ML-r2SCAN+rVV10 shifted to the HSE06 gap predicts that GdAgSb2Se6 (P-31c) has an ordinary-ray index of refraction at a wavelength of 589 nm of 3.8.